La3Co2PtZn3 [P-62m]
functional: ML-DFT (r2SCAN)
ρλ along the worst axis: 29.3 ×10⁻¹⁶ Ω m²